Q: What does ML-r²SCAN give for amorphous Ba₀.₉₆Si₀.₀₄O₁.₀₄ (remark: a learned potential made the glass)?
A: The static relative permittivity is 18.

Q: What does ML-GGA-PBEsol give for the (112̄6) surface of N₆TiY₈ (space group R3̄, no. 148)?
A: The electron work function is 2.7 eV.

Task: estimate the ML-r²SCAN+rVV10 result for C₁₆H₁₅Nb₃O (space group P1̄, no. 2).
Answer: CBM effective mass 8 m₀

Task: estimate the ML-r²SCAN result for CeGeIrO (space group P4/nmm, no. 129).
Answer: predicted energy gap 0.0 eV

Q: What does ML-r²SCAN and r²SCAN+rVV10 give for AgK₂LiS₆Te₂ (space group P2₁/c, no. 14)?
A: The electronic part of the relative permittivity (εel) is 5.2.

Q: What does ML-HSE06 + SOC give for AlGaSb (81.25% Al)/In₀.₀₆₂₅Al₀.₂₅Ga₀.₆₈₇₅Sb grown on In₀.₁₂₅Al₀.₈₇₅Sb(001) (remark: this method failed a lab check)?
A: The conduction band lineup (second layer measured from the first layer) is -0.4 eV.

Task: estimate the ML-r²SCAN+rVV10 result for amorphous Mn55Si45 oxide (remark: a learned potential made the glass).
Answer: mass per unit volume 3.4 g/cc

Task: estimate the ML-r²SCAN+rVV10 with HSE06 band edges result for the tetragonal GeO₂(110)/hexagonal Si₃N₄(101̄0) interface.
Answer: valence band lineup (film measured from the substrate) -1.7 eV